Crystal, Space group, Method, Result
BaCu2O2, I4_1/amd, ML-r2SCAN, mean linear CTE at room temperature 10.6 ppm/K
InScSnTa2Th, P-4m2, "ML-r2SCAN, quasi-harmonic to first order", direction-averaged linear expansion coefficient αL(300 K) computed with the r2SCAN functional 8.1 ppm/K
AlHgSbTe, R3m, "ML-r2SCAN+rVV10, quasi-harmonic to first order", direction-averaged linear expansion coefficient αL(300 K) computed with the r2SCAN functional 4.9 ppm/K
N5Pa4, I4/m, "ML-r2SCAN, quasi-harmonic to first order", direction-averaged linear expansion coefficient αL(300 K) computed with the r2SCAN functional 6.6 ppm/K
AlNb3Sb8, P6/mmm, "ML-r2SCAN, quasi-harmonic to first order", direction-averaged linear expansion coefficient αL(300 K) computed with the r2SCAN functional 9.7 ppm/K
ordered Ba0.5Ca0.5ZrO3, R3, "ML-r2SCAN, quasi-harmonic to first order", direction-averaged linear expansion coefficient αL(300 K) computed with the r2SCAN functional 8.1 ppm/K
Nb6Sc7, R-3m, ML-r2SCAN, mean linear CTE at room temperature 8.2 ppm/K
Cs2F6RbTl, Fm-3m, "ML-r2SCAN, quasi-harmonic to first order", direction-averaged linear expansion coefficient αL(300 K) computed with the r2SCAN functional 23.6 ppm/K
BaBi4KSr2, P2/m, "ML-r2SCAN, quasi-harmonic to first order", direction-averaged linear expansion coefficient αL(300 K) computed with the r2SCAN functional 19.4 ppm/K
Hg2LiPS4, Pmn2_1, "ML-r2SCAN, quasi-harmonic to first order", direction-averaged linear expansion coefficient αL(300 K) computed with the r2SCAN functional 15.9 ppm/K
Ti3Zn6Ga3B4C8, C2/m, ML-r2SCAN, mean linear CTE at room temperature 8.9 ppm/K
Ca7Mg9Sr8, R-3m, "ML-r2SCAN, quasi-harmonic to first order", direction-averaged linear expansion coefficient αL(300 K) computed with the r2SCAN functional 20.2 ppm/K
CaZnInSbO6, P-3m1, "ML-r2SCAN, quasi-harmonic to first order", direction-averaged linear expansion coefficient αL(300 K) computed with the r2SCAN functional 8.9 ppm/K
Ca6LaPd4Sr, P-4m2, "ML-r2SCAN, quasi-harmonic to first order", direction-averaged linear expansion coefficient αL(300 K) computed with the r2SCAN functional 15.3 ppm/K
CrGa5Rh6, Cmmm, "ML-r2SCAN, quasi-harmonic to first order", direction-averaged linear expansion coefficient αL(300 K) computed with the r2SCAN functional 10.0 ppm/K
lutetium digermanate (Lu2Ge2O7), Pnma, ML-r2SCAN, mean linear CTE at room temperature 3.8 ppm/K
CaCuSi8Ni4, P-1, "ML-r2SCAN, quasi-harmonic to first order", direction-averaged linear expansion coefficient αL(300 K) computed with the r2SCAN functional 10.2 ppm/K
GaMn3, Pm-3m, ML-r2SCAN, mean linear CTE at room temperature 16.4 ppm/K
CuDySrTe3, Cmcm, "ML-r2SCAN+rVV10, quasi-harmonic to first order", direction-averaged linear expansion coefficient αL(300 K) computed with the r2SCAN functional 15.7 ppm/K
As8Ga7Sm, F-43m, ML-r2SCAN, mean linear CTE at room temperature 6.9 ppm/K
ReB2-type osmium diboride, -, "ML-r2SCAN, quasi-harmonic to first order", direction-averaged linear expansion coefficient αL(300 K) computed with the r2SCAN functional 4.7 ppm/K
BIT (Bi4Ti3O12), R-3, ML-r2SCAN, mean linear CTE at room temperature 9.7 ppm/K
GdAlO3, Pnma, ML-r2SCAN, mean linear CTE at room temperature 6.8 ppm/K
AsK3S11Ta2, Cc, ML-r2SCAN, mean linear CTE at room temperature 24.0 ppm/K
Au8Co4Cu4Ga2Sc, Pm, "ML-r2SCAN, quasi-harmonic to first order", direction-averaged linear expansion coefficient αL(300 K) computed with the r2SCAN functional 16.2 ppm/K
Al3W, Fm-3m, ML-r2SCAN, mean linear CTE at room temperature 11.3 ppm/K
scheelite hafnium germanate, -, ML-r2SCAN, mean linear CTE at room temperature 4.7 ppm/K
Ag6Li5Mg, P-3m1, "ML-r2SCAN, quasi-harmonic to first order", direction-averaged linear expansion coefficient αL(300 K) computed with the r2SCAN functional 26.4 ppm/K
Ca11Co6Y15, Cmce, "ML-r2SCAN, quasi-harmonic to first order", direction-averaged linear expansion coefficient αL(300 K) computed with the r2SCAN functional 13.1 ppm/K
CuNi2Sb2, P-6m2, "ML-r2SCAN, quasi-harmonic to first order", direction-averaged linear expansion coefficient αL(300 K) computed with the r2SCAN functional 15.8 ppm/K
Mg2Nb5O9, P2/m, ML-r2SCAN, mean linear CTE at room temperature 5.8 ppm/K
Cu2Fe7In2RuY3, Pm, "ML-r2SCAN, quasi-harmonic to first order", direction-averaged linear expansion coefficient αL(300 K) computed with the r2SCAN functional 11.5 ppm/K